Surrogate-model predictions for materials that may not exist (not simulated directly).

[ML-r²SCAN+rVV10] KYCl4 (space group P4/mmm), (001) surface: surface energy = 0.2 J/m²
[ML-r²SCAN] Sb solute in Ni at 400 K: free energy of segregation to grain boundaries = -0.8 eV
[ML-r²SCAN] Y (space group P6/mmm), dilute Ir impurity: heat of solution from its element = -1.1 eV
[ML-r²SCAN+rVV10] amorphous Sb54Ge9S28Te9 (remark: a learned potential made the glass): density = 5.1 g/cm³
[ML-r²SCAN+rVV10] C7H5NO5Cd (space group P21/c): mean electron mass = 7 electron masses
[ML-r²SCAN+rVV10 with HSE06 band edges] P4/mmm TiAl(101) on P-3m1 CaMg2N2(0001) (remark: this method failed a lab check): electron barrier = 1.9 eV
[ML-RPBE] Y3Au2Pd3 (space group Cmcm), (023) surface: adsorption energy of H by RPBE = -0.3 eV
[ML-r²SCAN+rVV10] Er2TeSe2(0 0 1) (space group Immm), from the bulk band edges (remark: 4f levels left out): ionization potential = 6.0 eV
[ML-r²SCAN+rVV10] glassy In–Bi–O (32 at.% In, 8 at.% Bi and 60 at.% O) (remark: a learned potential made the glass): density = 7.3 g/cm³
[ML-r²SCAN+rVV10] glassy Y–B–O (27.2 at.% Y, 12.8 at.% B and 60 at.% O) (remark: a learned potential made the glass): density = 4.5 g/cm³
[ML-r²SCAN+rVV10 with HSE06 band edges] Mo(110)/Sc2O3(110) (bixbyite type) stack: electron barrier = 1.7 eV
[ML-r²SCAN+rVV10] Bi (space group R-3m), dilute Se impurity: heat of solution from its element = -0.1 eV
[ML-r²SCAN] Rh2YB (space group Cmcm): resistivity at 300 K = 30 μΩ cm
[ML-r²SCAN] Sr3Au4Al2 (space group C2/m): shear modulus = 19 GPa
[ML-r²SCAN] PaNb2Fe3O12 (space group P-1), (10-1) surface: surface energy = 0.7 J/m²
[ML-r²SCAN] CaCuSi (space group P-62m), neutral Ca vacancy, Ca-rich: defect formation energy = 2.8 eV